## ScMg3Ir8 (space group P4/mmm)
ML-r2SCAN results
plasma frequency: 4.32 eV

## LiC(011)/CuInS2(101) heterostructure
ML-r2SCAN+rVV10 with HSE06 band edges results
valence offset (film less substrate): -2.11 eV

## Ti(0001) deposited on La-ended La2SiO5(010)
ML-r2SCAN+rVV10 results
remark: this method failed a lab check
work of separation: 1.89 J/m²

## 2L-InSiSe3
ML-r2SCAN+rVV10 results
remark: this method failed a lab check
work of separation: 0.251 J/m²

## crystalline NbTi electrode on a-HfO2
ML-r2SCAN results
remark: a learned potential made the glass
unrelaxed work of separation: 3.78 J/m²

## 2L-KC3H3O3
ML-r2SCAN+rVV10 results
remark: this method failed a lab check
work of separation: 0.223 J/m²

## In0.4375Al0.5625As0.4375P0.5625–InAs heterointerface grown on GaSb(110)
ML-HSE06+SOC results
remark: this method failed a lab check
electron barrier from the first layer into the second: -0.59 eV

## amorphous Ga0.7Y0.3O1.09N0.27 on monolayer WSe2
ML-r2SCAN with hybrid band edges results
remark: a learned potential made the glass; this method failed a lab check
electron barrier: 0.65 eV